## β-AlIn0.25Ga0.75O3/β-Al1.25In0.5Ga0.25O3 on β-Al1.25Ga0.75O3(−201)
an ML model of a dielectric-dependent hybrid+SOC results
remark: this method failed a lab check
CBO (β-Al1.25In0.5Ga0.25O3 − β-AlIn0.25Ga0.75O3): -0.07 eV

## LaAlxSc1−xO3 (x = 0.75)/NaTaxSb1−xO3 (x = 0.5) interface, (001) orientation, at the in-plane lattice constant of K0.5Ag0.5Ta0.75Sb0.25O3
an ML model of a dielectric-dependent hybrid+SOC results
remark: this method failed a lab check
CBO (NaTa0.5Sb0.5O3 − LaAl0.75Sc0.25O3): -1.41 eV

## NaTaO3/BiLuO3 on Ba0.5Pb0.5Sn0.5Ti0.5O3(001)
an ML model of a dielectric-dependent hybrid+SOC results
remark: this method failed a lab check
CBO (BiLuO3 − NaTaO3): 0.61 eV

## NaSbO3/LaxBi1−xLuO3 (x = 0.5) interface, (001) orientation, at the in-plane lattice constant of Ba0.5Sr0.5ZrO3
an ML model of a dielectric-dependent hybrid+SOC results
remark: this method failed a lab check
CBO (La0.5Bi0.5LuO3 − NaSbO3): 2.72 eV

## LaGaO3/BaZrO3 interface, (001) orientation, at the in-plane lattice constant of SrTiO3
an ML model of a dielectric-dependent hybrid+SOC results
remark: this method failed a lab check
CBO (BaZrO3 − LaGaO3): -0.81 eV

## PbZrxHf1−xO3 (x = 0.25)/BaSnxGe1−xO3 (x = 0.5) interface, (001) orientation, at the in-plane lattice constant of Sr0.5Ca0.5HfO3
an ML model of a dielectric-dependent hybrid+SOC results
remark: this method failed a lab check
CBO (BaSn0.5Ge0.5O3 − PbZr0.25Hf0.75O3): -2.27 eV

## β-(AlxGa1−x)2O3 (x = 0.375)/β-Al1.5In0.25Ga0.25O3 interface, (010) orientation, at the in-plane lattice constant of β-Al0.25Ga1.75O3
an ML model of a dielectric-dependent hybrid+SOC results
remark: this method failed a lab check
CBO (β-Al1.5In0.25Ga0.25O3 − β-Al0.75Ga1.25O3): 0.18 eV

## KxNa1−xNbO3 (x = 0.5)/AgTaO3 interface, (001) orientation, at the in-plane lattice constant of Ba0.5Pb0.5TiO3
an ML model of a dielectric-dependent hybrid+SOC results
remark: this method failed a lab check
CBO (AgTaO3 − K0.5Na0.5NbO3): 0.72 eV

## β-Al1.25In0.25Ga0.5O3/β-(InxGa1−x)2O3 (x = 0.125) interface, (010) orientation, at the in-plane lattice constant of β-Ga2O3
an ML model of a dielectric-dependent hybrid+SOC results
remark: this method failed a lab check
CBO (β-In0.25Ga1.75O3 − β-Al1.25In0.25Ga0.5O3): -0.97 eV

## Ca0.5Pb0.5HfO3/PbHf0.5Sn0.5O3 on SrZrO3(001)
an ML model of a dielectric-dependent hybrid+SOC results
remark: this method failed a lab check
CBO (PbHf0.5Sn0.5O3 − Ca0.5Pb0.5HfO3): -1.38 eV

## β-Al0.25In0.5Ga1.25O3/β-Ga2O3 on β-In0.25Ga1.75O3(010)
an ML model of a dielectric-dependent hybrid+SOC results
remark: this method failed a lab check
CBO (β-Ga2O3 − β-Al0.25In0.5Ga1.25O3): 0.21 eV

## β-AlGaO3/β-AlIn0.5Ga0.5O3 on β-Al1.5In0.25Ga0.25O3(001)
an ML model of a dielectric-dependent hybrid+SOC results
remark: this method failed a lab check
CBO (β-AlIn0.5Ga0.5O3 − β-AlGaO3): -0.87 eV

## β-(AlxGa1−x)2O3 (x = 0.375)/β-Al0.25In0.25Ga1.5O3 interface, (010) orientation, at the in-plane lattice constant of β-AlGaO3
an ML model of a dielectric-dependent hybrid+SOC results
remark: this method failed a lab check
CBO (β-Al0.25In0.25Ga1.5O3 − β-Al0.75Ga1.25O3): -0.89 eV

## LaScO3/BaZr0.75Hf0.25O3 on Ba0.5Pb0.5Zr0.25Sn0.75O3(001)
an ML model of a dielectric-dependent hybrid+SOC results
remark: this method failed a lab check
CBO (BaZr0.75Hf0.25O3 − LaScO3): -1.16 eV

## β-AlInxGa1−xO3 (x = 0.25)/β-(AlxGa1−x)2O3 (x = 0.75) interface, (001) orientation, at the in-plane lattice constant of β-Al1.25In0.5Ga0.25O3
an ML model of a dielectric-dependent hybrid+SOC results
remark: this method failed a lab check
CBO (β-Al1.5Ga0.5O3 − β-AlIn0.25Ga0.75O3): 0.70 eV

## PbTiO3/YxBi1−xScO3 (x = 0.5) interface, (001) orientation, at the in-plane lattice constant of SrTiO3
an ML model of a dielectric-dependent hybrid+SOC results
remark: this method failed a lab check
CBO (Y0.5Bi0.5ScO3 − PbTiO3): 1.70 eV

## β-AlInxGa1−xO3 (x = 0.25)/β-Al1.25In0.25Ga0.5O3 interface, (−201) orientation, at the in-plane lattice constant of β-Al0.5Ga1.5O3
an ML model of a dielectric-dependent hybrid+SOC results
remark: this method failed a lab check
CBO (β-Al1.25In0.25Ga0.5O3 − β-AlIn0.25Ga0.75O3): 0.14 eV

## PbZr0.25Ti0.75O3/La0.5Y0.5ScO3 on BaHf0.25Ti0.75O3(001)
an ML model of a dielectric-dependent hybrid+SOC results
remark: this method failed a lab check
CBO (La0.5Y0.5ScO3 − PbZr0.25Ti0.75O3): 2.82 eV

## SrSnO3/Ba0.5Pb0.5Hf0.75Ti0.25O3 interface, (001) orientation, at the in-plane lattice constant of KTaO3
an ML model of a dielectric-dependent hybrid+SOC results
remark: this method failed a lab check
CBO (Ba0.5Pb0.5Hf0.75Ti0.25O3 − SrSnO3): 0.48 eV

## SrZrO3/K0.5Na0.5Ta0.5Sb0.5O3 interface, (001) orientation, at the in-plane lattice constant of SrTiO3
an ML model of a dielectric-dependent hybrid+SOC results
remark: this method failed a lab check
CBO (K0.5Na0.5Ta0.5Sb0.5O3 − SrZrO3): -0.73 eV

## Ba0.5Pb0.5Ti0.75Ge0.25O3/AgNbxSb1−xO3 (x = 0.25) interface, (001) orientation, at the in-plane lattice constant of BaSn0.5Ti0.5O3
an ML model of a dielectric-dependent hybrid+SOC results
remark: this method failed a lab check
CBO (AgNb0.25Sb0.75O3 − Ba0.5Pb0.5Ti0.75Ge0.25O3): -0.95 eV

## β-AlInxGa1−xO3 (x = 0.25)/β-(AlxIn1−x)2O3 (x = 0.75) interface, (−201) orientation, at the in-plane lattice constant of β-Ga2O3
an ML model of a dielectric-dependent hybrid+SOC results
remark: this method failed a lab check
CBO (β-Al1.5In0.5O3 − β-AlIn0.25Ga0.75O3): 0.38 eV

## BiGaO3/CaHfO3 interface, (001) orientation, at the in-plane lattice constant of La0.5Y0.5ScO3
an ML model of a dielectric-dependent hybrid+SOC results
remark: this method failed a lab check
CBO (CaHfO3 − BiGaO3): 2.37 eV

## KTaxSb1−xO3 (x = 0.25)/PbTiO3 interface, (001) orientation, at the in-plane lattice constant of La0.5Y0.5AlO3
an ML model of a dielectric-dependent hybrid+SOC results
remark: this method failed a lab check
CBO (PbTiO3 − KTa0.25Sb0.75O3): 0.34 eV